According to ML-r²SCAN+rVV10 with HSE06 band edges, magnesium diboride (0001)/tristrontium silicate (101) (remark: this method failed a lab check) has a hole barrier of 3.09 eV.